Estimates for ideal, clean interfaces

* I4/mmm Pr2O2Te(101) on Cmcm CaSO4(100): ML-predicted r2SCAN+rVV10 work of separation 0.5 J/m²
* TiN (100) (Fm-3m) grown on FePd (001) (P4/mmm): ML-predicted r2SCAN+rVV10 work of separation 3.8 J/m²
* TaIr₃ (100) (Pm-3m) grown on PdSe₂ (001) (Pbca): ML-predicted r2SCAN+rVV10 (remark: this method failed a lab check: work of separation) work of separation 2.6 J/m²
* ThTe (110) (Pm-3m) grown on HfGe₂ (001) (Cmcm): ML-predicted r2SCAN+rVV10 work of separation 1.9 J/m²
* Nb (110) (Im-3m) grown on MoGe₂ (100) (Pnma): ML-predicted r2SCAN+rVV10 work of separation 3.9 J/m²
* Fm-3m ThN(111) on R-3c TeO3(0001): ML-predicted r2SCAN+rVV10 (remark: this method failed a lab check: work of separation) work of separation 10.2 J/m²
* ScAl₃ (110) (Pm-3m) grown on Ti₂Se (010) (Pnnm): ML-predicted r2SCAN+rVV10 work of separation 2.3 J/m²
* Zn₂PN₃ (100) (Cmc2₁) grown on RbHoO₂ (10-14) (R-3m): ML-predicted r2SCAN+rVV10 work of separation 0.9 J/m²
* Au (110) (Fm-3m) grown on BaHfN₂ (001) (P4/nmm): ML-predicted r2SCAN+rVV10 (remark: this method failed a lab check: work of separation) work of separation 1.5 J/m²
* V₂GaC (0001) (P6₃/mmc) grown on RbErS₂ (0001) (R-3m): ML-predicted r2SCAN+rVV10 (remark: this method failed a lab check: work of separation) work of separation 0.4 J/m²
* Fm-3m Ba2MgWO6(111) on P-3m1 MgBr2(0001): ML-predicted r2SCAN+rVV10 work of separation 0.4 J/m²
* SiTe₂ (01-11) (P-3m1) grown on BP (110) (F-43m): ML-predicted r2SCAN+rVV10 (remark: this method failed a lab check: work of separation) work of separation 0.9 J/m²
* TiSi₂ (010) (Cmcm) grown on Bi (01-12) (R-3m): ML-predicted r2SCAN+rVV10 work of separation 1.7 J/m²
* Na (110)/ζ-Fe2N-type V₂C (111): ML-predicted r2SCAN+rVV10 (remark: this method has passed no lab check, and failed one on pairs that react) work of separation 1.2 J/m²
* V₅Si₃ (100) (I4/mcm) grown on SrHCl (001) (P4/nmm): ML-predicted r2SCAN+rVV10 (remark: this method failed a lab check: work of separation) work of separation 0.7 J/m²
* ZrO₂ (001) (P4₂/nmc) grown on CsBr (110) (Pm-3m): ML-predicted r2SCAN+rVV10 work of separation 0.4 J/m²
* Nb (110) (Im-3m) grown on FeNi₃ (100) (Pm-3m): ML-predicted r2SCAN+rVV10 work of separation 5.1 J/m²
* Nb₃B₂ (100) (P4/mbm) grown on Li₂PdO₂ (011) (Immm): ML-predicted r2SCAN+rVV10 (remark: this method failed a lab check: work of separation) work of separation 2.2 J/m²
* Pd (111) (Fm-3m) grown on Cu₃NbS₄ (110) (P-43m): ML-predicted r2SCAN+rVV10 (remark: this method failed a lab check: work of separation) work of separation 1.5 J/m²
* Ta₂C (0001) (P-3m1) grown on CuGaO₂ (01-12) (R-3m): ML-predicted r2SCAN+rVV10 (remark: this method failed a lab check: work of separation) work of separation 2.8 J/m²
* P21/c MoO2(10-1) on P3121 GaPO4(10-10): ML-predicted r2SCAN+rVV10 (remark: this method failed a lab check: work of separation) work of separation 1.1 J/m²
* NbGa₃ (112) (I4/mmm) grown on SrTe (100) (Fm-3m): ML-predicted r2SCAN+rVV10 (remark: this method failed a lab check: work of separation) work of separation 0.8 J/m²
* ZrH₂ (101) (I4/mmm) grown on CdAs₂O₆ (10-11) (P-31m): ML-predicted r2SCAN+rVV10 (remark: this method failed a lab check: work of separation) work of separation 2.4 J/m²
* TiH₂ (112) (I4/mmm) grown on AlP (110) (F-43m): ML-predicted r2SCAN+rVV10 (remark: this method failed a lab check: work of separation) work of separation 1.3 J/m²
* PtIn₂ (110) (Fm-3m) grown on ZnTe (110) (F-43m): ML-predicted r2SCAN+rVV10 (remark: this method failed a lab check: work of separation) work of separation 0.9 J/m²
* Al (110) (Fm-3m) grown on HgF₂ (110) (Fm-3m): ML-predicted r2SCAN+rVV10 (remark: this method failed a lab check: work of separation) work of separation 3.6 J/m²
* P63/mmc Re(10-10) on Fm-3m LaN(100): ML-predicted r2SCAN+rVV10 (remark: this method failed a lab check: work of separation) work of separation 2.4 J/m²
* K(110) on B-ended HfB2(0001) (aluminium diboride structure): ML-predicted r2SCAN+rVV10 (remark: this method has passed no lab check, and failed one on pairs that react) work of separation 1.9 J/m²
* ZnTiO₃ (10-14) (R-3) grown on SiO₂ (001) (P4₁2₁2): ML-predicted r2SCAN+rVV10 work of separation 2 J/m²
* TmIn₃ (110) (Pm-3m) grown on RbI (110) (Fm-3m): ML-predicted r2SCAN+rVV10 (remark: this method failed a lab check: work of separation) work of separation 0.5 J/m²
* Ta₂AlC (0001) (P6₃/mmc) grown on Tb (10-10) (P6₃/mmc): ML-predicted r2SCAN+rVV10 work of separation 3.4 J/m²
* TiB (001) (Pnma) grown on CaO₂ (001) (I4/mmm): ML-predicted r2SCAN+rVV10 (remark: this method failed a lab check: work of separation) work of separation 7.7 J/m²